# Estimates from a network trained on simulations for known or invented materials (not first-principles results)

Task: estimate the ML-r2SCAN+rVV10 shifted to the HSE06 gap result for AlSeCl<sub>7</sub> in R-3m, #166.
Answer: ideal solar cell efficiency for a 0.5 μm thick absorber with direct absorption only 1 %